Estimates from a network trained on simulations for real and hypothetical materials

Task: estimate the ML-r²SCAN result for tetragonal MgNiSi2As4 (I-4) (at 300 K).
Answer: lattice thermal conductivity κ_pure of isotopically pure material 11.7 W m⁻¹ K⁻¹

Q: What does ML-r2SCAN+rVV10 give for cubic AgSc5Te8 (F-43m) (at 300 K)?
A: The lattice thermal conductivity κ_pure of isotopically pure material is 1.85 W m⁻¹ K⁻¹.

Q: What does ML-r²SCAN give for tetragonal Ga2GeS (I-42d)?
A: The isotope-pure κ_ph at T = 300 K, averaged over directions (BTE, r2SCAN) is 10.2 W m⁻¹ K⁻¹.

Q: What does ML-r2SCAN+rVV10 give for orthorhombic LiBiSeS (I212121)?
A: The isotope-pure κ_ph at T = 300 K, averaged over directions (BTE, r2SCAN) is 1.30 W m⁻¹ K⁻¹.